None of the values below was calculated or measured; each is a machine-learned estimate of what the named method would yield. Some random noise has been added.

The complex binding energy (sum of the two neutral formation energies minus that of the neutral pair) obtained with ML-predicted HSE06 for a single B interstitial adjacent to the Fe_Ti substitutional defect in TiO2 (P42/mnm) is 3.48 eV.
The ML-predicted HSE06 data give the pair binding energy for substitutional Sc on the Al site and S at an interstitial site in adjacent positions in the θ-Al2O3 lattice (remark: all defects neutral) as about 1.1 eV.
At the ML-predicted HSE06 level, the pairwise binding energy for MgO (Fm-3m) containing one Cl atom in place of a host O atom and the C interstitial as nearest neighbours (remark: all defects neutral) is 3.20 eV.
ML-predicted HSE06 puts the binding energy (neutral pair relative to its separate neutral parts, positive if bound) for B at an interstitial site in the first coordination shell of the H interstitial in ZnO at 1.9 eV.
At the ML-predicted HSE06 level, the complex binding energy (sum of the two neutral formation energies minus that of the neutral pair) for a vacancy left by a missing Si atom adjacent to Ba at a site normally held by Si in hafnon, HfSiO4 is about 0.86 eV.
The pair dissociation energy (energy needed to split the neutral pair into isolated neutral defects) for Re substituting for Si immediately neighbouring an interstitial Cr atom in orthorhombic Si2N2O, according to ML-predicted HSE06, is about 6.1 eV.
Within the ML-predicted HSE06 approximation, the pair binding energy (neutral charge states, negative if unbound) for the first-neighbour pair formed by substitutional Si on the P site and Ta substituting for In in InP takes the value about 1.1 eV.
[ML-predicted HSE06] The neutral binding energy (referenced to the two isolated neutral defects, positive if pairing is favoured) for a complex of a single O interstitial and a single Ca atom replacing Zr at nearest-neighbour separation in ZrO2 is about 0.6 eV.
Evaluating the neutral-state binding energy for P occupying one Te site adjacent to the Te vacancy in zinc-blende CdTe with ML-predicted HSE06 gives 1.6 eV.
The ML-predicted HSE06 result for the pair stabilization energy (energy saved by combining two neutral defects into a neutral complex) of the Ni-on-B substitution paired with the F_As substitutional defect at nearest-neighbour distance in BAs is 2.02 eV.
The ML-predicted HSE06 value of the pairing energy (isolated neutral defects minus neutral pair, positive if bound) for a defect pair in monolayer MoSe2 with the Al adatom next to an adsorbed Pt atom is 2.2 eV.
We consider Mn at a site normally held by Al adjacent to a single Sc interstitial in Al2O3 (C2/m) (remark: all defects neutral), for which the ML-predicted HSE06 pairwise binding energy is 3.23 eV.
The predicted binding energy for bixbyite In2O3 with one Se atom in place of a host O atom sitting right next to the Mn_i defect (remark: all defects neutral), using ML-predicted HSE06, is 0.14 eV.
Within the ML-predicted HSE06 approximation, the defect binding energy (pair and separate parts all uncharged, positive means bound) for a complex of an empty Zn lattice site and a vacancy left by a missing Zn atom at nearest-neighbour separation in ZnTe (F-43m) takes the value 1.4 eV.
With ML-predicted HSE06, the neutral-pair binding energy for the nearest-neighbour pair of the As-on-Mo substitution and one Zr atom adsorbed on the sheet in monolayer MoTe2 is 3.1 eV.
Checked the ML-predicted HSE06 complex binding energy (sum of the two neutral formation energies minus that of the neutral pair) for substitutional Ba on the Mo site directly beside a single Hf adatom in monolayer MoSe2 and got 1.9 eV.
